{"compound": "amorphous Li44Ta43Bi13 oxide", "method": "ML-r²SCAN+rVV10", "remark": "a learned potential made the glass", "Young modulus [GPa]": 79}
{"compound": "tetragonal Sn2MgCa", "space_group": "P4/mmm, No. 123", "system": "Mg diffusion via vacancies, path: the easiest", "method": "ML-r²SCAN on a learned potential's paths", "diffusion barrier [eV]": 0.6}
{"compound": "W–Al–Ta metallic glass (45 at.% W, 39 at.% Al and 16 at.% Ta)", "method": "ML-r2SCAN", "remark": "a learned potential made the glass; the modulus is about 15% above a fully relaxed glass's", "Young modulus [GPa]": 182}
{"compound": "monolayer WS2 on TiN(110)", "method": "ML-r²SCAN+rVV10", "energy per unit area to separate the interface into unrelaxed slabs [J m⁻²]": 1.1}
{"compound": "crystalline V3NbN4/a-HfSiO4, with 7 O/nm² at the interface", "method": "ML-r2SCAN", "remark": "a learned potential made the glass", "work per unit area to separate the interface without relaxation [J m⁻²]": 2.3}
{"compound": "ZnO(000-1)–YGa2 interface", "method": "ML-r2SCAN", "areal energy density of the interface [J m⁻²]": -2.8}
{"compound": "Zr5Ti15Co8O52", "space_group": "P21/c", "system": "(100) surface", "method": "ML-r²SCAN+D4", "ionization energy [eV]": 6.8}
{"compound": "tetragonal Pt2Si(101) on a rhombohedral CaCN2(01-12) substrate", "method": "ML-r²SCAN+rVV10 with HSE06 band edges", "remark": "this method failed a lab check", "E_c − E_F at the interface [eV]": 3.0}
{"compound": "In0.625Al0.25Ga0.125As/InxAl1−xAs (x = 0.625) heterojunction grown on GaSb(001)", "method": "ML-HSE06+SOC", "remark": "this method failed a lab check", "conduction band offset E_c(In0.625Al0.375As) − E_c(In0.625Al0.25Ga0.125As) [eV]": 0.2}
{"compound": "a-TiZnGaZrOx (Ti:Zn:Ga:Zr = 59:19:17:5)", "method": "ML-r²SCAN+rVV10", "remark": "a learned potential made the glass", "formation energy relative to the pure elements [eV/atom]": -2.9}
{"compound": "WMg2", "space_group": "I4/mmm", "method": "ML-PBEsol+SOC", "electron-phonon resistivity at 300 K [uOhm cm]": 17}
{"compound": "tetragonal Zr2Si2AsTe", "space_group": "P4mm, No. 99", "method": "ML-r2SCAN", "plasma frequency ω_p [eV]": 3.9}
{"compound": "tetragonal SiF4", "space_group": "I41/a, No. 88", "method": "ML-r²SCAN+U and HSE06", "static relative permittivity": 3.7}
{"compound": "Sr6AlRh3O12", "space_group": "R32", "method": "ML-r²SCAN+U", "ΔE_f [eV/atom]": -2.5}
{"compound": "amorphous Sb18Ge25Se57", "method": "ML-r²SCAN+rVV10", "remark": "a learned potential made the glass", "volumetric mass density [g cm⁻³]": 4.8}
{"compound": "tetragonal ZnBaF4", "space_group": "I41/a, No. 88", "system": "(112) surface, from the bulk band edges", "method": "ML-HSE06", "ionization energy [eV]": 9.6}
{"compound": "rhombohedral As2Se2S", "space_group": "R3m, No. 160", "system": "neutral Se vacancy (V_Se), μ_Se at the Se-rich limit", "method": "ML-r²SCAN+rVV10", "defect formation enthalpy ΔH_f [eV]": 1.3}
{"compound": "monoclinic V2Mg4Sr2Na3S11", "space_group": "C2/m, No. 12", "method": "ML-r2SCAN", "electron effective mass m* [m₀]": 5}
{"compound": "orthorhombic LaPoBr", "space_group": "Pmmn, No. 59", "method": "ML-r²SCAN+rVV10", "estimated E_gap [eV]": 1.6}
{"compound": "double perovskite TiMgSm2O6", "system": "(10-1) surface, from the bulk band edges", "method": "ML-HSE06", "remark": "4f levels left out", "ionization energy [eV]": 7.4}
{"compound": "tetragonal Co3ZnMg4Y24", "space_group": "P4/mnc, No. 128", "method": "ML-r2SCAN", "bulk modulus K [GPa]": 45}
{"compound": "K0.5Na0.5Ta0.5Nb0.5O3/NaTaO3 heterojunction grown on SrTiO3(001)", "method": "an ML model of a dielectric-dependent hybrid+SOC", "remark": "this method failed a lab check", "conduction band offset E_c(NaTaO3) − E_c(K0.5Na0.5Ta0.5Nb0.5O3) [eV]": 0.7}
{"compound": "Os3Si/a-HfO2", "method": "ML-r2SCAN", "remark": "a learned potential made the glass; this method failed a lab check", "EWF [eV]": 4.3}
{"compound": "Mo–Zr–Hf metallic glass (61 at.% Mo, 28 at.% Zr and 11 at.% Hf)", "method": "ML-r2SCAN", "remark": "a learned potential made the glass", "formation energy relative to the pure elements [eV/atom]": 0.2}
{"compound": "K3AlAs2", "space_group": "P-1", "system": "Ge on Al's site", "method": "ML-DD-RSH-CAM", "remark": "further charges may be stable", "ε(+/0) − E_v [eV]": 1.2}
{"compound": "monoclinic BeSiAsP", "space_group": "Cc, No. 9", "system": "O on the P site (O_P)", "method": "ML-HSE06", "remark": "further charges may be stable", "ε(+/0) − E_v [eV]": 1.0}
{"compound": "a-Si-Y-Ti-O-N (cation ratio Si:Y:Ti = 48:39:13, N/(N+O) = 0.2)", "method": "ML-r2SCAN", "remark": "a learned potential made the glass", "static dielectric constant": 13}
{"compound": "BaZnPt(PO4)2", "space_group": "P-1", "system": "(-111) surface", "method": "ML-r²SCAN+U", "specific surface energy [J m⁻²]": 0.6}
{"compound": "orthorhombic PtZn2Sb4", "space_group": "Cmcm, No. 63", "system": "(010) surface", "method": "ML-r2SCAN", "work function [eV]": 4.5}
{"compound": "Ga(010)/wolframite-type ZnWO4(010) interface", "method": "ML-r²SCAN+rVV10 with HSE06 band edges", "E_c − E_F at the interface [eV]": 0.5}
{"compound": "orthorhombic ZrScLa2N4", "space_group": "Imma, No. 74", "system": "(101) surface", "method": "ML-r2SCAN", "specific surface energy [J m⁻²]": 1.0}
{"compound": "triclinic Cr2Si4O11", "space_group": "P-1, No. 2", "method": "ML-r²SCAN+U+rVV10", "modulus of elasticity in shear [GPa]": 38}